ML estimates for possibly hypothetical materials (not simulated directly)

With ML-DFT (r2SCAN), we obtain for Cr3In2O12 (Ia-3d, No. 230) an average linear thermal expansion coefficient at room temperature of 8.9 ppm/°C.